Estimates, from a fitted model

For each compound: ML-estimated band gap [electron-volts]; ML-estimated highest phonon frequency [cm⁻¹]; ML-estimated formation enthalpy [eV/atom]
Ca1.8Mg0.2Te2Se3O15 = 3.9 904 -1.50
ScTlZnO3F2 (P-62c, no. 190) = 3.0 715 -2.45
Ru2MoS6 (Pca2_1, no. 29) = 1.3 482 -0.66
SrTe0.99S0.01 = 3.6 130 -1.98
Ca2CuB2O6 (Pnma, no. 62) = 3.0 1396 -2.69
Ti0.99Ta0.01O2 = 3.2 822 -3.27
Sb2Se0.9O2.1 = 1.8 547 -1.09
RbSi2P3 = 1.7 554 -0.49
EuGe2AsS5 = 2.1 417 -0.87
Cs2Sr3(As2O7)2 = 4.7 935 -2.26
Ag3SbSe3.8S0.2 = 0.9 291 -0.15
AgGd2Se3I = 1.8 207 -1.57
Cd3La2(SeCl4)2 = 3.7 252 -1.86
LiZn0.6Cd0.4BO3 = 3.8 1287 -2.29
ZnO0.95Te0.05 = 2.8 553 -1.75
GdMnTe3 = 0.28 192 -1.03
Ba6Cu2Sn5S16 = 1.7 385 -1.34
LiIn2CuSe3.3S0.7 (I-42d, no. 122) = 1.5 375 -0.76
Eu0.4Sr0.6Te2 = 0.63 171 -1.28
AuI0.9P0.1 = 1.6 306 -0.04
In13Tl3S21 = 2.0 344 -0.72
Nd3GaTiS7 = 1.3 410 -1.93
NdAsS4 = 2.4 438 -1.06
Mn0.85Cd0.15O = 3.0 451 -1.89